MgGa2GeP4 [I-42m, No. 121] was studied in ML-hybrid DFT (HSE06), where its estimated bandgap energy equals 2.11 eV.